Values estimated by a neural network for known or invented materials (not simulated directly)

With ML-HSE06 hybrid DFT, we obtain for niobium gold phosphide (Nb3Au4P4) in Pm a predicted band gap of 0.00 eV.